Estimated by a model fitted to DFT

| formula | case | method | remark | transition level above valence band (-2/-3) [eV] |
|---|---|---|---|---|
| θ-Al2O3 | nearest-neighbour configuration of C substituting for O and the Al monovacancy | ML-HSE06 | shallow levels aren't counted | 4.51 |